Rough figures, taken from calculations and perturbed at random

- monoclinic gallia, C_{O}-Ti_{Ga}: approximate HSE06 (remark: the host may rearrange around C_O–Ti_Ga(+5); C_O–Ti_Ga(+5) may not be converged) binding energy (C_{O}^+4 + Ti_{Ga}^+1 ⇌ (C_{O}–Ti_{Ga})^+5, positive = bound) -1.6 eV
- gallium(III) phosphide (GaP), vacancy-mediated beryllium diffusion on the gallium sublattice, charge state -4: approximate HSE06 (remark: The guest and the vacancy have formal charges of one sign, so they may repel, and be kept together only by the definition) 3D migration energy barrier Em 1.8 eV
- o-hafnium dioxide [Pca21], Mg_{Hf}-V_{O}: approximate HSE06 binding energy (Mg_{Hf}^-2 + V_{O}^0 ⇌ (Mg_{Hf}–V_{O})^-2, positive = bound) 0 eV
- carbon (C) [Fd-3m], lanthanum hopping between interstitial positions, diamond-cubic, charge state +3: approximate r²SCAN (remark: In r2SCAN, with 2 unpaired electrons, a form that isn't compact lies up to 1.6 eV below the one that the barrier counts from) 3D migration energy barrier Em 3.27 eV